These calculated values have been blurred a little, so none is exact

Task: estimate the approximate hybrid DFT (HSE06) result for a complex of substitutional Ti on the Si site and a Si antisite on the C site in 4H-silicon carbide [P6_3mc, No. 186].
Answer: (3+/+) charge transition level above the VBM 0.41 eV

Task: estimate the approximate hybrid DFT (HSE06) result for substitutional Y on the Al site in α-aluminum oxide [R-3c, No. 167] (remark: at or just beyond a band edge in HSE06).
Answer: (0/-) charge transition level above the VBM 8.58 eV